amorphous As–Sb–Se (8 at.% As, 12 at.% Sb and 80 at.% Se) | ML-r²SCAN+rVV10 (remark: a learned potential made the glass) | energy of formation from the elements 0.01 eV atom⁻¹
(100)-oriented La3Al9FeCu6 surface (C2/c, monoclinic) | an ML model of the study of adsorption in HSE06 (starting from r²SCAN+rVV10's structures) | CO adsorption energy (HSE06) -1.49 eV
InGaP2 (001)/Sc2Sb interface | ML-r²SCAN | specific interfacial energy -0.92 J m⁻²
YSbO2S (P2_1/m, monoclinic) | ML-HSE | predicted band-gap energy 2.78 eV